At the ML-r2SCAN and HSE06 level, wesselsite (strontium copper tetrasilicate) shows an εs of 5.89. At the ML-DFT-r2SCAN level, UAl3B3O12 in P21/c, No. 14 shows an εs of 10.6. At the ML-r2SCANh level, LaNbO4 (lanthanum niobate) in Cmcm, No. 63 shows an εs of 27.6. According to ML-r2SCAN0, YIrF7 in P21/c, No. 14 has an εs of 6.03. At the ML-DFT-r2SCAN level, C7H6BNO2 in P21/c, No. 14 shows an εs of 3.97. At the ML-r2SCAN+U and HSE06 level, Na2UO2Se2 in C2/m shows an εs of 12.2. At the ML-r2SCAN and r2SCAN+rVV10 level, RbNa3Cu2Hg4Cl16 in C2/m shows an εs of 9.0. According to ML-r2SCAN and r2SCAN+rVV10, GeSb2Se6 in C2/c has an εs of 24.1. According to ML-r2SCAN+U and HSE06, MnWO3 in Pnma, No. 62 has an εs of 32.0. According to ML-r2SCAN+U and HSE06, Li2FeCuAgO5 in P-1 has an εs of 14.1. According to ML-r2SCAN and r2SCAN+rVV10, Ba2ZrSe4 in I4/mmm, No. 139 has an εs of 42.7. At the ML-r2SCAN and r2SCAN+rVV10 level, Ag2In2SnS6 in Cc, No. 9 shows an εs of 9.7. At the ML-r2SCAN+U and HSE06 level, V4CrB2O14 in Fmmm shows an εs of 15.2. At the ML-r2SCAN and HSE06 level, Ba3SiS5 in Pnma, No. 62 shows an εs of 12.7. According to ML-r2SCAN+U and HSE06, Na2BiCl4 in P21/c, No. 14 has an εs of 10.0. At the ML-r2SCANh level, CaAl2As2O7 in R32, No. 155 shows an εs of 6.8. At the ML-DFT-r2SCAN level, CaBeF4 (calcium fluoroberyllate) in I41/a, No. 88 shows an εs of 6.9. According to ML-r2SCAN+U and PBEsol+U, CaFeSbO6 in P312 has an εs of 14.6. At the ML-DFT-r2SCAN level, C10H19NO in P21 shows an εs of 3.62. At the ML-r2SCAN and HSE06 level, Sm2NiO4 in I4/mmm shows an εs of 37.5. At the ML-DFT-r2SCAN level, PdCl3 (palladium trichloride) in C2/c, No. 15 shows an εs of 10.8. At the ML-DFT-HSE06 level, Na3LiHf2O6 in P-1 shows an εs of 16.3. According to ML-PBE0, CaTaF7 (calcium heptafluorotantalate) in P21/m, No. 11 has an εs of 9.6. At the ML-r2SCAN0 level, DyTaO4 in C2/m shows an εs of 12.9.